* TaTi2N (space group R-3m): ML-r2SCAN meta-GGA reflectance R(λ_dip) 48 %
* SnBi2Te (space group P21/m): ML-r2SCAN+rVV10 reflectance R(λ_dip) 62 %
* Cd2InAs2 (space group P-3m1): ML-r2SCAN meta-GGA reflectance R(λ_dip) 46 %
* BaCa2Si6 (space group Immm): ML-r2SCAN meta-GGA reflectance R(λ_dip) 38 %
* Sc3Ni4Sn2 (space group P-3m1): ML-r2SCAN meta-GGA reflectance R(λ_dip) 43 %
* Na5Al2Zn4In6Ga3 (space group P31m): ML-r2SCAN+rVV10 reflectance R(λ_dip) 63 %
* Ca6MgZn5 (space group Cmmm): ML-r2SCAN meta-GGA reflectance R(λ_dip) 49 %
* Nd3NiGa5 (space group P-62m): ML-r2SCAN meta-GGA reflectance R(λ_dip) 52 %
* Nb5O8F7 (space group C2/m): ML-r2SCAN+rVV10 reflectance R(λ_dip) 4 %
* Sc8Zn4Co3H (space group P21/c): ML-r2SCAN meta-GGA reflectance R(λ_dip) 46 %
* Sr3HfZn4 (space group P4/mmm): ML-r2SCAN meta-GGA reflectance R(λ_dip) 48 %
* Hf4ZrAlNiB6Au (space group P-6m2): ML-r2SCAN meta-GGA reflectance R(λ_dip) 43 %
* Y2Er3GeS4 (space group Pm): ML-r2SCAN meta-GGA reflectance R(λ_dip) 21 %
* Sr2CaAg12Sb6 (space group R-3m): ML-r2SCAN meta-GGA reflectance R(λ_dip) 45 %
* Ba2IrAl3 (space group P-31m): ML-r2SCAN meta-GGA reflectance R(λ_dip) 38 %
* IrCuRh4 (space group P2/c): ML-r2SCAN meta-GGA reflectance R(λ_dip) 72 %
* Li2Zn2Ta3O10 (space group P6/mmm): ML-r2SCAN meta-GGA reflectance R(λ_dip) 5 %
* La3ZnGa3Ge2 (space group P-62m): ML-r2SCAN meta-GGA reflectance R(λ_dip) 57 %
* Ca2EuAgGe2Pd2 (space group F-43m): ML-r2SCAN meta-GGA reflectance R(λ_dip) 35 %
* MgPt3Zn3 (space group P63/m): ML-r2SCAN meta-GGA reflectance R(λ_dip) 49 %
* Ca2LaPd6Zn9 (space group P6/mmm): ML-r2SCAN meta-GGA reflectance R(λ_dip) 41 %
* YScIr2Ga (space group I-4m2): ML-r2SCAN meta-GGA reflectance R(λ_dip) 46 %
* Y2Cu4ZnHf3 (space group P-4m2): ML-r2SCAN meta-GGA reflectance R(λ_dip) 41 %
* YbAlInNiAu (space group F-43m): ML-r2SCAN meta-GGA reflectance R(λ_dip) 48 %
* Ca2La5Mn4Al4AgPd4 (space group P-6m2): ML-r2SCAN meta-GGA reflectance R(λ_dip) 46 %
* HfZrPt (space group Fmmm): ML-r2SCAN meta-GGA reflectance R(λ_dip) 48 %
* Pd2PtSn4 (space group C2/m): ML-r2SCAN meta-GGA reflectance R(λ_dip) 57 %
* LaMg2Ag2Ga2 (space group Imma): ML-r2SCAN meta-GGA reflectance R(λ_dip) 52 %
* Pd6As2Fe (space group Immm): ML-r2SCAN meta-GGA reflectance R(λ_dip) 49 %
* Zr8As3NS3 (space group Pnma): ML-r2SCAN meta-GGA reflectance R(λ_dip) 41 %
* ordered MgIn0.5Ga0.5 (space group P4/mmm): ML-r2SCAN meta-GGA reflectance R(λ_dip) 69 %
* F6Au5Ge (space group Cmmm): ML-r2SCAN meta-GGA reflectance R(λ_dip) 17 %